Estimated by a model fitted to DFT

When Ca at an Al site next to an Al interstitial in wurtzite AlN is calculated with ML-predicted HSE06, the energy released by the reaction Ca_Al(-1) + Al_i(+3) → Ca_Al–Al_i(+2) is 2.86 eV.
We ran estimated HSE06 on a nearest-neighbor pair of F in place of one O atom and a B_Ga substitution in β-Ga2O3 and found that its defect-pair binding energy for B_Ga(0) + F_O(+1) → B_Ga–F_O(+1) is 0.49 eV.
When a nearest-neighbor pair of an extra, interstitial nitrogen atom and chlorine replacing a carbon atom in 4H-SiC is calculated with ML-HSE06, the binding energy at E_F = the conduction band's bottom is 1.05 eV.
When a complex of a Se atom occupying an O site and interstitial Cu in alpha-Al2O3 in R-3c is calculated with surrogate HSE06, the binding energy associated with Se_O(0) + Cu_i(+1) → Se_O–Cu_i(+1) is 0.53 eV.